Machine-learning estimates for real and hypothetical materials (not first-principles results).

When a-Mg₀.₆₉Ba₀.₁₈Si₀.₀₈Sr₀.₀₅O₁.₀₈ is calculated with ML-r2SCAN (remark: a learned potential made the glass), the zero-frequency dielectric constant is 11.5.

When C₂HfO₈Sn [P2₁] is calculated with ML-r²SCAN+rVV10, the bulk modulus B is 85 GPa.